Estimated by a model fitted to DFT

ML-predicted HSE run on bixbyite In2O3, zirconium-cadmium pair (Zr_In–Cd_In) finished: E_bind for Cd_In^{+} + Zr_In^{+} → (Cd_In-Zr_In)^{2+} (positive = bound) = -0.16 eV
surrogate HSE run on HfO2 [Pca21], Mn on Hf's site next to Si on Hf's site finished: E_bind for Mn_Hf^{-} + Si_Hf^{0} → (Mn_Hf-Si_Hf)^{-} (positive = bound) = 0.37 eV
estimated HSE run on hexagonal La2O3 [P-3m1], copper-nitrogen pair (Cu_i–N_O) finished: E_bind for N_O^{0} + Cu_i^{+} → (N_O-Cu_i)^{+} (positive = bound) = 0.53 eV
ML-estimated HSE run on cubic BN [F-43m], copper-strontium pair (Cu_i–Sr_B) finished: E_bind for Sr_B^{-} + Cu_i^{+} → (Sr_B-Cu_i)^{0} (positive = bound) = 1.62 eV
ML-r²SCAN run on rutile SnO2, migration of the platinum interstitial, q=0 finished: migration barrier = 0.83 eV
surrogate r²SCAN run on 3C-SiC, diffusion of silicon-site iodine via silicon vacancies, q=-1 finished: migration barrier = 4.5 eV
ML-predicted HSE run on zinc-blende GaAs, tantalum-magnesium pair (Ta_Ga–Mg_Ga) finished: E_bind for Mg_Ga^{-} + Ta_Ga^{0} → (Mg_Ga-Ta_Ga)^{-} (positive = bound) = 0.07 eV
surrogate HSE run on romarchite (SnO), hydrogen-nitrogen pair (H_i–N_O) finished: E_bind for Fermi level in the middle of the gap (positive = bound) = 1 eV
ML-estimated HSE run on wurtzite AlN, nickel-vacancy pair (Ni_i–V_Al) finished: E_bind for V_Al^{3-} + Ni_i^{0} → (V_Al-Ni_i)^{3-} (positive = bound) = 1.55 eV
ML-HSE run on cubic Sc2O3, vacancy-titanium pair (V_Sc–Ti_Sc) finished: E_bind for Ti_Sc^{+} + V_Sc^{+} → (Ti_Sc-V_Sc)^{2+} (positive = bound) = 0.28 eV
estimated HSE run on CaF2 [Fm-3m], Zn on Ca's site next to interstitial Cu finished: E_bind for Zn_Ca^{+} + Cu_i^{2+} → (Zn_Ca-Cu_i)^{3+} (positive = bound) = 0.44 eV
ML-estimated HSE run on zinc-blende InP, chlorine-tantalum pair (Cl_i–Ta_In) finished: E_bind for Ta_In^{2+} + Cl_i^{-} → (Ta_In-Cl_i)^{+} (positive = bound) = 0.94 eV
ML-HSE run on monoclinic InGaZnO4 [P2/m], sodium-tungsten pair (Na_i–W_In), an ordered alloy finished: E_bind for W_In^{3+} + Na_i^{+} → (W_In-Na_i)^{4+} (positive = bound) = -0.86 eV
surrogate HSE run on 2H-MoS2 [P63/mmc], tantalum-tantalum pair (Ta_Mo–Ta_Mo) finished: E_bind for Ta_Mo^{-} + Ta_Mo^{-} + h⁺ → (Ta_Mo-Ta_Mo)^{-} (positive = bound) = -0.18 eV
surrogate HSE run on alpha-Al2O3 [R-3c], Te on O's site next to interstitial N (remark: shallow levels aren't counted) finished: (0/−) acceptor level above the valence band = 3.84 eV
ML-predicted HSE run on SiGe [F-43m], Ni migration by the interstitial mechanism, ordered zinc-blende, charge 0 finished: migration barrier = 0.46 eV